Estimated by a model fitted to DFT

a SrMg(110) (Pm-3m)/SrN6(011) (Fddd) junction was studied in ML-estimated r2SCAN+rVV10 (remark: this method failed a lab check: work of separation), where its work of separation equals 0.8 J/m². Within ML-estimated r2SCAN+rVV10, a NaHoS2(10-14) (R-3m)/LiF(100) (Fm-3m) junction is found to have a work of separation of 0.5 J/m². Within ML-estimated r2SCAN+rVV10, a Zr2Si(211) (I4/mcm)/TiN(100) (Fm-3m) junction is found to have a work of separation of 2.3 J/m². a Pt2Si(101) (I4/mmm)/Pd(110) (Fm-3m) junction was studied in ML-estimated r2SCAN+rVV10, where its work of separation equals 3.3 J/m². TiAl(101) bonded to WSi-terminated W5Si3(110) (W5Si3 structure) was studied in ML-estimated r2SCAN+rVV10 (remark: this method has passed no lab check, and failed one on pairs that react), where its work of separation equals 4.1 J/m². a Na(110) (Im-3m)/WN(0001) (P-6m2) junction was studied in ML-estimated r2SCAN+rVV10, where its work of separation equals 2.9 J/m². Within ML-estimated r2SCAN+rVV10, a ZrB2(10-11) (P6/mmm)/W(100) (Im-3m) junction is found to have a work of separation of 4.8 J/m². Within ML-estimated r2SCAN+rVV10, a Mn2Au(001) (I4/mmm)/Sm(0001) (P6_3/mmc) junction is found to have a work of separation of 2.6 J/m². a Ti5Si4(001) (P4_12_12)/CdAs2O6(10-10) (P-31m) junction was studied in ML-estimated r2SCAN+rVV10 (remark: this method failed a lab check: work of separation), where its work of separation equals 4.2 J/m². Within ML-estimated r2SCAN+rVV10, Cmcm DyCl3(001) on I4/mmm Sr3Ti2O7(001) is found to have a work of separation of 0.4 J/m². Sb(0001) bonded to IrO2(110) (rutile structure) was studied in ML-estimated r2SCAN+rVV10 (remark: this method has passed no lab check, and failed one on pairs that react), where its work of separation equals 1.2 J/m². a ZrS(001) (P4/nmm)/ZrIr3(100) (Pm-3m) junction was studied in ML-estimated r2SCAN+rVV10, where its work of separation equals 2.6 J/m². Within ML-estimated r2SCAN+rVV10, a Nb2Se(100) (C2/m)/LaBi(100) (Fm-3m) junction is found to have a work of separation of 1.2 J/m². an Ag(111) (Fm-3m)/AlN(11-20) (P6_3mc) junction was studied in ML-estimated r2SCAN+rVV10 (remark: this method failed a lab check: work of separation), where its work of separation equals 1.2 J/m². an InN(11-20) (P6_3mc)/ZnFe2O4(100) (Fd-3m) junction was studied in ML-estimated r2SCAN+rVV10, where its work of separation equals 2.3 J/m². a Nb3Pt(111) (Pm-3n)/La(0001) (P6_3/mmc) junction was studied in ML-estimated r2SCAN+rVV10, where its work of separation equals 3.2 J/m². Within ML-estimated r2SCAN+rVV10, a Ni2Si(101) (Pnma)/RbNdSe2(0001) (R-3m) junction (remark: this method failed a lab check: work of separation) is found to have a work of separation of 0.5 J/m². La(001) on AlN(10−10) (wurtzite structure) was studied in ML-estimated r2SCAN+rVV10 (remark: this method failed its lab check), where its work of separation equals 2.2 J/m². a CaF2(111) (Fm-3m)/InSe(0001) (P-6m2) junction was studied in ML-estimated r2SCAN+rVV10, where its work of separation equals 0.3 J/m². Within ML-estimated r2SCAN+rVV10, a PdTe(10-10) (P6_3/mmc)/V3B2(110) (P4/mbm) junction is found to have a work of separation of 3.4 J/m². a Li3P(10-10) (P6_3/mmc)/BiI3(01-12) (R-3) junction was studied in ML-estimated r2SCAN+rVV10, where its work of separation equals 0.8 J/m². a MoO3(100) (Pnma)/DyNiSb(110) (F-43m) junction was studied in ML-estimated r2SCAN+rVV10, where its work of separation equals 1.9 J/m². a Ti8C5(01-12) (R-3m)/PbBrF(001) (P4/nmm) junction was studied in ML-estimated r2SCAN+rVV10 (remark: this method failed a lab check: work of separation), where its work of separation equals 0.8 J/m². Within ML-estimated r2SCAN+rVV10, a CaCN2(01-12) (R-3m)/CuRhO2(10-14) (R-3m) junction is found to have a work of separation of 0.7 J/m². Within ML-estimated r2SCAN+rVV10, CuPd(110) on K-ended KMgF3(001) (cubic perovskite structure) (remark: this method failed a lab check: a work of adhesion's change between two substrates) is found to have a work of separation of 0.4 J/m². a GeTe(110) (Fm-3m)/ScF3(100) (Pm-3m) junction was studied in ML-estimated r2SCAN+rVV10, where its work of separation equals 0.3 J/m². Within ML-estimated r2SCAN+rVV10, CuAu(101) bonded to PbWO4(101) (scheelite structure) (remark: this method failed a lab check: a work of adhesion's change between two substrates) is found to have a work of separation of 0.6 J/m². an Y3Ge4(001) (Cmcm)/WC(11-20) (P-6m2) junction was studied in ML-estimated r2SCAN+rVV10, where its work of separation equals 3 J/m². a La2BiO2(103) (I4/mmm)/HoS(100) (Fm-3m) junction was studied in ML-estimated r2SCAN+rVV10, where its work of separation equals 1.3 J/m². Fm-3m LuS(100) on Pm-3m TiRe(111) was studied in ML-estimated r2SCAN+rVV10, where its work of separation equals 2.9 J/m². an YH2(111) (Fm-3m)/ZrSi2(001) (Cmcm) junction was studied in ML-estimated r2SCAN+rVV10, where its work of separation equals 1.8 J/m². a Hf(0001) (P6_3/mmc)/Na3P(0001) (P6_3/mmc) junction was studied in ML-estimated r2SCAN+rVV10 (remark: this method failed a lab check: work of separation), where its work of separation equals 0.9 J/m².